{"compound": "Mg3Si6B2H16Cl8", "space_group": "P2_1/c", "method": "ML-r2SCAN+rVV10", "hole effective mass m_h* [m_e]": 3.6}
{"compound": "ScAs3Se6", "space_group": "P2_1/m", "method": "ML-r2SCAN+rVV10", "hole effective mass m_h* [m_e]": 0.85}
{"compound": "PdGa4O8", "space_group": "C2/m", "method": "ML-r²SCAN", "hole effective mass m_h* [m_e]": 4.1}
{"compound": "calcium beryllium zinc chloride Ca2BeZnCl8", "space_group": "R3", "method": "ML-r2SCAN+rVV10", "hole effective mass m_h* [m_e]": 7.4}
{"compound": "MnSn4Se5", "space_group": "I4", "method": "ML-r2SCAN+rVV10", "hole effective mass m_h* [m_e]": 0.206}
{"compound": "cesium chromium selenide CsCr5Se8", "space_group": "P3m1", "method": "ML-r2SCAN+rVV10", "hole effective mass m_h* [m_e]": 1.99}
{"compound": "Zr2CrTeO6", "space_group": "C2/m", "method": "ML-r2SCAN+U", "hole effective mass m_h* [m_e]": 2.87}
{"compound": "CsLiSnAt6", "space_group": "P1", "method": "ML-r2SCAN+rVV10", "hole effective mass m_h* [m_e]": 1.28}
{"compound": "sodium plutonium thallium bromide NaPu4Tl7Br12", "space_group": "P6_1", "method": "ML-r2SCAN+rVV10", "hole effective mass m_h* [m_e]": 18.7}
{"compound": "Zr7W16SbO64", "space_group": "R3", "method": "ML-r²SCAN", "hole effective mass m_h* [m_e]": 17.9}
{"compound": "sodium nickel aluminum oxide Na3Ni2AlO6", "space_group": "Imm2", "method": "ML-r2SCAN+U", "hole effective mass m_h* [m_e]": 2.67}
{"compound": "K2OsBr5Cl", "space_group": "I4mm", "method": "ML-r2SCAN+rVV10", "hole effective mass m_h* [m_e]": 1.91}